Predictions of a model fitted to DFT for real and hypothetical materials

film of Rh(111) on Ta2C(01−12) (anti-CdI2 structure) by ML-r2SCAN+rVV10 (remark: this method failed a lab check) => ideal work of separation 4.8 J m⁻²
Pt(001) on BaO(110) (rock salt structure) by ML-r2SCAN+rVV10 (remark: this method failed a lab check) => ideal work of separation 1.8 J m⁻²
film of Cr(110) on MoN-terminated MoN(11−20) (δ-MoN structure) by ML-r2SCAN+rVV10 (remark: this method failed a lab check) => ideal work of separation 4.1 J m⁻²
film of Ce(111) on ZnF2(100) (rutile structure) by ML-r2SCAN+rVV10 (remark: this method failed a lab check) => ideal work of separation 2.2 J m⁻²
film of La(111) on ZnO(10−10) (wurtzite structure) by ML-r2SCAN+rVV10 (remark: this method failed a lab check) => ideal work of separation 2.3 J m⁻²
AgMg(110) on PbF2(111) (fluorite structure) by ML-r2SCAN+rVV10 (remark: this method failed a lab check) => ideal work of separation 0.9 J m⁻²
film of Pt(001) on Ta-terminated Ta2AlC(0001) (211 MAX structure) by ML-r2SCAN+rVV10 (remark: this method failed a lab check) => ideal work of separation 6.4 J m⁻²
film of Re(0001) on BaO(110) (rock salt structure) by ML-r2SCAN+rVV10 (remark: this method failed a lab check) => ideal work of separation 1.4 J m⁻²
film of Sn(100) on CaWO4(112) (scheelite structure) by ML-r2SCAN+rVV10 (remark: this method failed a lab check) => ideal work of separation 0.4 J m⁻²
film of Rh(001) on Zr-terminated Zr2SnC(0001) (211 MAX structure) by ML-r2SCAN+rVV10 (remark: this method failed a lab check) => ideal work of separation 5.8 J m⁻²
Cu(001) on SnO2(100) (rutile structure) by ML-r2SCAN+rVV10 (remark: this method failed a lab check) => ideal work of separation 1.5 J m⁻²
film of Os(0001) on IrO2(100) (rutile structure) by ML-r2SCAN+rVV10 (remark: this method failed a lab check) => ideal work of separation 3.4 J m⁻²
film of RuAl(110) on Al-terminated Nb2AlC(0001) (211 MAX structure) by ML-r2SCAN+rVV10 (remark: this method failed a lab check) => ideal work of separation 4.2 J m⁻²
film of Au(001) on Nb-terminated Nb2AlC(0001) (211 MAX structure) by ML-r2SCAN+rVV10 (remark: this method failed a lab check) => ideal work of separation 4.3 J m⁻²
film of Ca(001) on SiC(110) (zinc blende structure) by ML-r2SCAN+rVV10 (remark: this method failed a lab check) => ideal work of separation 2.2 J m⁻²
film of CoAl(110) on RuB2(110) (ruthenium diboride structure) by ML-r2SCAN+rVV10 (remark: this method failed a lab check) => ideal work of separation 4.0 J m⁻²
Tl(0001) on LaOBr(001) (matlockite structure) by ML-r2SCAN+rVV10 (remark: this method failed a lab check) => ideal work of separation 0.3 J m⁻²
Na(110) on ScN(001) (rock salt structure) by ML-r2SCAN+rVV10 (remark: this method failed a lab check) => ideal work of separation 0.5 J m⁻²
film of Pt(111) on ThO2(111) (fluorite structure) by ML-r2SCAN+rVV10 (remark: this method failed a lab check) => ideal work of separation 1.3 J m⁻²
Ni(001) on HfN(001) (rock salt structure) by ML-r2SCAN+rVV10 (remark: this method failed a lab check) => ideal work of separation 3.7 J m⁻²
film of RuAl(110) on W-terminated W2B(001) (CuAl2 structure) by ML-r2SCAN+rVV10 (remark: this method failed a lab check) => ideal work of separation 5.4 J m⁻²
film of Rh(001) on Ta2O5(100) (B-type pentoxide structure) by ML-r2SCAN+rVV10 (remark: this method failed a lab check) => ideal work of separation 1.5 J m⁻²
film of Cu(001) on HfSiO4(100) (zircon structure) by ML-r2SCAN+rVV10 (remark: this method failed a lab check) => ideal work of separation 0.9 J m⁻²
film of Al3Sc(111) on HfO2(001) (tetragonal zirconia structure) by ML-r2SCAN+rVV10 (remark: this method failed a lab check) => ideal work of separation 1.3 J m⁻²